Estimated by a model fitted to DFT

{"formula": "I41md TaP(103) on Pm-3m CoAl(100)", "xc": "ML-r2SCAN+rVV10", "work of separation [J/m²]": 5.02}
{"formula": "PrH2(111) (Fm-3m) covered by PtSn(10-10) (P6_3/mmc)", "xc": "ML-r2SCAN+rVV10", "work of separation [J/m²]": 1.45}
{"formula": "LuMg(111) (Pm-3m) covered by SrPd5(11-21) (P6/mmm)", "xc": "ML-r2SCAN+rVV10", "work of separation [J/m²]": 3.88}
{"formula": "TaSe3(001) (P2_1/m) covered by NiAl(111) (Pm-3m)", "xc": "ML-r2SCAN+rVV10", "work of separation [J/m²]": 1.63}
{"formula": "Au(110) (Fm-3m) covered by Pd(100) (Fm-3m)", "xc": "ML-r2SCAN+rVV10", "work of separation [J/m²]": 2.81}
{"formula": "P4/mmm TaRu(110) on Pnma Ir2Si(001)", "xc": "ML-r2SCAN+rVV10", "work of separation [J/m²]": 4.91}
{"formula": "Hf(0001) on PdSi(111) (MnP structure)", "xc": "ML-r2SCAN+rVV10", "remark": "this method has passed no lab check, and failed one on pairs that react", "work of separation [J/m²]": 3.98}
{"formula": "Ru2B3(10-10) (P6_3/mmc) covered by Mg(0001) (P6_3/mmc)", "xc": "ML-r2SCAN+rVV10", "work of separation [J/m²]": 2.92}
{"formula": "CrGeTe3(0001) (R-3) covered by CdS(10-10) (P6_3mc)", "xc": "ML-r2SCAN+rVV10", "work of separation [J/m²]": 0.33}
{"formula": "Pm-3m SrTiO3(110) on Fd-3m ZnAl2S4(110)", "xc": "ML-r2SCAN+rVV10", "work of separation [J/m²]": 1.1}
{"formula": "Cmcm YGe3(010) on F-43m AlP(110)", "xc": "ML-r2SCAN+rVV10", "remark": "this method failed a lab check: work of separation", "work of separation [J/m²]": 1.58}
{"formula": "Im-3m Nb(110) on R-3c IrF3(10-11)", "xc": "ML-r2SCAN+rVV10", "remark": "this method failed a lab check: work of separation", "work of separation [J/m²]": 4.5}
{"formula": "InF3(0001) (R-3c) covered by GaPO4(0001) (P3_121)", "xc": "ML-r2SCAN+rVV10", "work of separation [J/m²]": 2.15}
{"formula": "Pm-3m AuZn(100) on Pnma NiSi(001)", "xc": "ML-r2SCAN+rVV10", "work of separation [J/m²]": 2.56}
{"formula": "P4/mbm V3B2(100) on Fd-3m Fe3O4(100)", "xc": "ML-r2SCAN+rVV10", "work of separation [J/m²]": 4.28}
{"formula": "TaN(11-20) (P-62m) covered by GdSb(100) (Fm-3m)", "xc": "ML-r2SCAN+rVV10", "work of separation [J/m²]": 1.92}
{"formula": "Be(0001) on Sc2O3(110) (bixbyite structure)", "xc": "ML-r2SCAN+rVV10", "remark": "this method failed a lab check: a work of adhesion's change between two substrates", "work of separation [J/m²]": 1.38}
{"formula": "Pm-3n V3Sb(110) on I-42d CuAlTe2(110)", "xc": "ML-r2SCAN+rVV10", "remark": "this method failed a lab check: work of separation", "work of separation [J/m²]": 2.95}
{"formula": "Mo(110)/LiTaO3(10−10)", "xc": "ML-r2SCAN+rVV10", "remark": "this method failed a lab check: a work of adhesion's change between two substrates", "work of separation [J/m²]": 1.74}
{"formula": "NiAs(10-10) (P6_3/mmc) covered by NbN(10-10) (P-6m2)", "xc": "ML-r2SCAN+rVV10", "work of separation [J/m²]": 1.25}
{"formula": "NiTiO3(0001) (R-3) covered by Ta2N(0001) (P-31m)", "xc": "ML-r2SCAN+rVV10", "remark": "this method failed a lab check: work of separation", "work of separation [J/m²]": 3.66}
{"formula": "In(101)/PdCoO2(01−11)", "xc": "ML-r2SCAN+rVV10", "remark": "this method has passed no lab check, and failed one on pairs that react", "work of separation [J/m²]": 2.02}
{"formula": "Pnma PdGe(011) on Pm-3m LaZn(100)", "xc": "ML-r2SCAN+rVV10", "work of separation [J/m²]": 2.78}
{"formula": "P6/mmm TaB2(0001) on P21/m HfTe3(001)", "xc": "ML-r2SCAN+rVV10", "work of separation [J/m²]": 1.92}
{"formula": "HgIn(01-12) (R-3m) covered by TaN(10-11) (P-62m)", "xc": "ML-r2SCAN+rVV10", "work of separation [J/m²]": 1.6}
{"formula": "GdGaO3(100) (Pnma) covered by Ir2Si(001) (Pnma)", "xc": "ML-r2SCAN+rVV10", "remark": "this method failed a lab check: work of separation", "work of separation [J/m²]": 2.43}
{"formula": "Li2CeN2(0001) (P-3m1) covered by Hf2Ge(112) (I4/mcm)", "xc": "ML-r2SCAN+rVV10", "remark": "this method failed a lab check: work of separation", "work of separation [J/m²]": 1.65}
{"formula": "CoSi(111) (P2_13) covered by MgB2(10-10) (P6/mmm)", "xc": "ML-r2SCAN+rVV10", "work of separation [J/m²]": 4.08}
{"formula": "SrSi6N8(100) (Imm2) covered by PbBr2(100) (Pnma)", "xc": "ML-r2SCAN+rVV10", "work of separation [J/m²]": 1.28}
{"formula": "Bi2O2Se(103) (I4/mmm) covered by TiS3(10-1) (P2_1/m)", "xc": "ML-r2SCAN+rVV10", "work of separation [J/m²]": 0.53}
{"formula": "Sb(0001)/NbB(010)", "xc": "ML-r2SCAN+rVV10", "remark": "this method has passed no lab check, and failed one on pairs that react", "work of separation [J/m²]": 2.14}
{"formula": "I41md NbP(001) on Pnma SnS(100)", "xc": "ML-r2SCAN+rVV10", "remark": "this method failed a lab check: work of separation", "work of separation [J/m²]": 2.61}